Formula  Symmetry  System  Method  Remark  Result
Ti2SnO6  #218  -  ML-r2SCAN+U  -  modulus of rigidity (G) 60 GPa
1L phosphorene supported on Ti3C2Cl2  -  -  ML-r2SCAN+rVV10 with HSE06 band edges  this method failed a lab check  Schottky barrier height for electrons 0.72 eV
TiAl(101)–SnO2(101) interface  -  -  ML-r2SCAN+rVV10 with HSE06 band edges  -  Schottky barrier height for electrons -0.37 eV
melt-quenched amorphous Ta2O5-Ga2O3 (molar ratio 72:28)  -  -  ML-r2SCAN+rVV10  a learned potential made the glass  energy of formation ΔEf -2.79 eV per atom
GeBi  P63/mmc  (10-14) surface  ML-r2SCAN  -  surface energy γ 0.37 J/m²
In(101)–MoSi-terminated Mo5Si3(110) interface  -  -  ML-r2SCAN+rVV10  this method failed a lab check  work of separation (WoS) 2.37 J/m²
Ag2CdSiTeSe3  Cm  Al on Si's site  ML-r2SCAN+rVV10 with HSE06 band edges  further charges may be stable  acceptor level (0/−) above Ev 0.06 eV
BaLaLiTe3  #63  S interstitial  an ML model of the study of a defect (r2SCAN, against HSE06's band edges)  further charges may be stable  defect formation energy for a midgap Fermi level, minimized over the allowed atomic chemical potentials 1.59 eV
(110) Os8Ag surface  #139  -  ML-r2SCAN  -  CO adsorption energy (r2SCAN) -2.38 eV
CuNiCoFeO4  #61  -  ML-r2SCAN+U  -  estimated band gap 1.30 eV
RbVO(P2O7)  F-43m  -  ML-r2SCAN  -  effective mass of electrons 2.9 m₀
Ti8Fe4Cu9  C2/m  (010) surface  ML-r2SCAN  -  surface energy γ 2.02 J/m²